Surrogate-model predictions

formula  space group  case  theory  binding energy (positive if bound) for p-type limit, E$_{F}$ = E$_{v}$ [eV]
4H-SiC  #186  Cd$_{\mathrm{C}}$-v$_{\mathrm{C}}$ pair  estimated HSE06  1.55